Formula & Functional & Remark & Result \\
\hline
Fd-3m La2Zr2O7(110) on Fm-3m LiI(100), fit 2 & ML-r²SCAN+rVV10 with HSE06 band edges & - & valence band offset (La$_{2}$Zr$_{2}$O$_{7}$ relative to LiI) -1.29 eV \\
P-421m BaS3(100) on F-43m GaAs(110) & ML-r²SCAN+rVV10 with HSE06 band edges & - & valence band offset (BaS$_{3}$ relative to GaAs) -1.14 eV \\
P-4m2 InGaSb$_{2}$(001) [zincblende (100)] on P6$_{3}$mc CdBr$_{2}$(0001) [4H polytype] & ML-r²SCAN+rVV10 with HSE06 band edges & - & valence band offset (InGaSb$_{2}$ relative to CdBr$_{2}$) 3.73 eV \\
F-43m InAs(110) on I4$_{1}$/amd TiO$_{2}$(112) & ML-r²SCAN+rVV10 with HSE06 band edges & - & valence band offset (InAs relative to TiO$_{2}$) 2.98 eV \\
P3221 SiO2(10-11) on Fd-3m Y2Ti2O7(100) & ML-r²SCAN+rVV10 with HSE06 band edges & - & valence band offset (SiO$_{2}$ relative to Y$_{2}$Ti$_{2}$O$_{7}$) -1.10 eV \\
P4/nmm SrTiN$_{2}$(001) on Fm-3m MgO(100), coincidence cell 2 & ML-r²SCAN+rVV10 with HSE06 band edges & - & valence band offset (SrTiN$_{2}$ relative to MgO) 2.26 eV \\
Ibam SiS$_{2}$(010) on Fd-3m Ge(110), coincidence cell 2 & ML-r²SCAN+rVV10 with HSE06 band edges & - & valence band offset (SiS$_{2}$ relative to Ge) -2.47 eV \\
P4/mmm K$_{2}$PdCl$_{4}$(001) on Pnma YScO$_{3}$(001) & ML-r²SCAN+rVV10 with HSE06 band edges & - & valence band offset (K$_{2}$PdCl$_{4}$ relative to YScO$_{3}$) -0.63 eV \\
P6$_{3}$/mmc MoS$_{2}$(0001) on R-3m SnSb$_{2}$Te$_{4}$(0001) & ML-r²SCAN+rVV10 with HSE06 band edges & - & valence band offset (MoS$_{2}$ relative to SnSb$_{2}$Te$_{4}$) -0.89 eV \\
C2/c LaNbO4(22-1) on I41/amd HfSiO4(101) & ML-r²SCAN+rVV10 with HSE06 band edges & - & valence band offset (LaNbO$_{4}$ relative to HfSiO$_{4}$) 0.05 eV \\
P42/ncm AuI(001) on R-3c Al2O3(01-12) & ML-r²SCAN+rVV10 with HSE06 band edges & - & valence band offset (AuI relative to Al$_{2}$O$_{3}$) 2.69 eV \\
Pnma SrSnO$_{3}$(010) on I4$_{1}$/amd HfSiO$_{4}$(100) & ML-r²SCAN+rVV10 with HSE06 band edges & - & valence band offset (SrSnO$_{3}$ relative to HfSiO$_{4}$) 0.59 eV \\
Pm-3m CsCl(110) on P2$_{1}$3 FeSi(100), coincidence cell 3 & ML-r²SCAN+rVV10 with HSE06 band edges & - & valence band offset (CsCl relative to FeSi) -3.27 eV \\
R-3m CdCN$_{2}$(11-20) on I4$_{1}$/amd TiO$_{2}$(112) & ML-r²SCAN+rVV10 with HSE06 band edges & - & valence band offset (CdCN$_{2}$ relative to TiO$_{2}$) 1.82 eV \\
Fm-3m Mg2Si(110) on P63mc AlN(11-20) & ML-r²SCAN+rVV10 with HSE06 band edges & - & valence band offset (Mg$_{2}$Si relative to AlN) 3.01 eV \\
F-43m AlAs(110) on P4/nmm LaOF(001) & ML-r²SCAN+rVV10 with HSE06 band edges & - & valence band offset (AlAs relative to LaOF) 2.92 eV \\
C2/c NdNbO4(010) on Fm-3m SrSe(100) & ML-r²SCAN+rVV10 with HSE06 band edges & 4f levels left out & valence band offset (NdNbO$_{4}$ relative to SrSe) -2.85 eV \\
Fm-3m LiBr(100) on Fm-3m CsH(100) & ML-r²SCAN+rVV10 with HSE06 band edges & - & valence band offset (LiBr relative to CsH) -2.13 eV \\
P63mc CdSe(11-20) on Fm-3m CaTe(100) & ML-r²SCAN+rVV10 with HSE06 band edges & - & valence band offset (CdSe relative to CaTe) -0.62 eV \\
F-43m CuBr(100) on Fd-3m Si(111) & ML-r²SCAN+rVV10 with HSE06 band edges & - & valence band offset (CuBr relative to Si) -0.39 eV \\
Fm-3m NaBr(100) on I-42d CuInS2(110) & ML-r²SCAN+rVV10 with HSE06 band edges & - & valence band offset (NaBr relative to CuInS$_{2}$) -2.15 eV \\
P-62m NaO(10-10) on Pm-3m LaAlO$_{3}$(110) & ML-r²SCAN+rVV10 with HSE06 band edges & - & valence band offset (NaO relative to LaAlO$_{3}$) 0.24 eV \\
P2$_{1}$/m HfS$_{3}$(001) on R-3m RbSmO$_{2}$(10-14) & ML-r²SCAN+rVV10 with HSE06 band edges & 4f levels left out & valence band offset (HfS$_{3}$ relative to RbSmO$_{2}$) -0.92 eV \\
I-42d CuAlS2(101) on P63/mmc SrCuAs(0001) & ML-r²SCAN+rVV10 with HSE06 band edges & - & valence band offset (CuAlS$_{2}$ relative to SrCuAs) -2.48 eV \\